Estimates, from a fitted model

# ML-estimated direct gap [eV]; ML-estimated formation enthalpy [eV/atom]
In6Fe2SnTe13 = 0.73, -0.34
SmSn6Mo3BrO19 = 2.83, -2.11
WPb₂Ca₂O₆ = 2.24, -2.24
Co₀.₅Si₃Ni₀.₅P₃ = 1.38, -0.38
K₉Sb₆Br₂₈Cl = 2.59, -1.22
Mo₂BiCuO₈ = 1.66, -1.66
(InH3NH3)3Sb2I9 = 2.42, -0.35
CuDyMgTe₃ = 1.32, -1.03
SrYNaS3 = 3.94, -2.21
NiAl₂S₄ = 1.82, -1.13
Sn3CoP3 = 0.65, -0.25
Co₂Tl₃Br₃Cl₅ = 2.78, -1.00
In₀.₃₂Sn₀.₆₈S = 1.44, -0.57
SrYCuS3 [Cmcm] = 2.71, -1.93
V₅Na₃MgO₁₅ = 3.61, -2.45
GeS₀.₆Se₀.₄ = 1.41, -0.33
Rb2CsCl3 = 7.59, -2.26
MgBi2Te4 = 0.54, -0.40
CuBiSe2 = 0.61, -0.31
In₃AgSb₂F₂ = 1.06, -0.94
Ce₃Si₄H₈C₁₄N₆ = 2.52, -0.41
TaPO [P2₁/c] = 1.29, -1.78
SiTe3Zn = 1.52, -0.34
MgIn4Te7 = 1.37, -0.52
FeDySrSe₃ = 1.34, -1.66
NaTiSe2 = 1.09, -1.38
S0.5Si0.5C = 3.48, -0.18
CoGe₃P₃ = 1.04, -0.25
CaH₄N₂ [I4₁/amd] = 4.58, -0.58
Ba0.67Sr0.33TiO3 = 3.68, -3.45
Cd₂Sr₂Sb₂O = 1.01, -1.23
CuCr₅S₈ = 1.14, -0.85